- Cs5BiMo4O16 (space group C2/c), Pr on Bi's site, in the growth that favours it most: ML-r2SCAN with HSE06 band edges (remark: further charges may be stable) ΔH_f (E_F = E_VBM + E_g/2) 0.01 eV